At the ML-DFT (PBEsol) level, URuSi (space group P-62m) shows an estimated band-gap energy of 0.00 eV. At the ML-r²SCAN+U level, Hg3FeO4 (mercury iron oxide) (space group P-43m) shows an estimated band-gap energy of 0.00 eV. At the ML-r2SCAN meta-GGA level, intermetallic SrHg4Sn2 (space group P4_2/mnm) shows an estimated band-gap energy of 0.00 eV. At the ML-r2SCAN meta-GGA level, intermetallic HfVPd14 (space group P4/mmm) shows an estimated band-gap energy of 0.00 eV.